Ag2LaBr5 [Pnma] by ML-DD-r2SCANH with spin-orbit coupling → energy by which the lowest direct gap exceeds the band gap with the DD-r2SCANH functional 0.017 eV
Sc2Bi3S3 [P21/m] by ML-vdW-DF-cx → net spin moment 0.000 μ_B/atom
tetragonal Tl2SnIBrCl2 [I4mm] by ML-r2SCAN+rVV10 → spin-orbit-corrected formation energy per atom -0.91 eV/atom
rhombohedral K2CsYF6 [R-3] by ML-r2SCAN with spin–orbit coupling → conduction-band spin-splitting constant α 0.0000 eV Å
tetragonal Mg23Cd2Si14Pd15 [P42/mmc] by ML-r2SCAN → visible light transmittance of a 10 nm film 33.4 %
triclinic C19H15N3O [P-1] by ML-r2SCAN → theoretical minimum κL 0.94 W m-1 K-1
rhombohedral Sc4Rh2RuSb [R-3m] by ML-r2SCAN → best-axis ρλ 20.0 ×10⁻¹⁶ Ω m²
trigonal Ca4CeZn2H13Pt [P3m1] by ML-r2SCAN → spin-orbit-corrected formation energy per atom -0.60 eV/atom